Properties predicted by machine learning for possibly hypothetical materials (not calculations)

Calculations on Mg5Ir2Pd in Pbam with ML-DFT (r2SCAN) yield an atomization energy per atom of 3.77 eV per atom. With ML-DFT (r2SCAN), we obtain for Th3Zn21Cu6Ir4 in R-3m, No. 166 an atomization energy per atom of 3.27 eV per atom. With ML-DFT (r2SCAN), we obtain for Mg2NiSn2Au2O10 in P-1, No. 2 an atomization energy per atom of 4.43 eV per atom. Calculations on BiCu2TaO6 in C2/c, No. 15 with ML-DFT (r2SCAN) yield an atomization energy per atom of 5.17 eV per atom. Calculations on BiSb4Te2 in P-3m1 with ML-DFT (r2SCAN) yield an atomization energy per atom of 2.51 eV per atom. Calculations on Zn3SrMg2S6 in C2/m, No. 12 with ML-r²SCAN+rVV10 yield an atomization energy per atom of 3.80 eV per atom. Calculations on α-dibasic lead sulfate with ML-r²SCAN+rVV10 yield an atomization energy per atom of 4.35 eV per atom. Calculations on Ni3AuZn4 in Pmmm, No. 47 with ML-DFT (r2SCAN) yield an atomization energy per atom of 3.11 eV per atom. With ML-DFT (r2SCAN), we obtain for SiTi7O16 in P-42m, No. 111 an atomization energy per atom of 6.70 eV per atom. With ML-DFT (r2SCAN), we obtain for Nb6In5Ni4 in C2/c, No. 15 an atomization energy per atom of 4.76 eV per atom. Calculations on MgZnP4 in F222 with ML-DFT (r2SCAN) yield an atomization energy per atom of 3.15 eV per atom. With ML-DFT (r2SCAN), we obtain for CoMg2Ru3 in C2/m an atomization energy per atom of 4.44 eV per atom.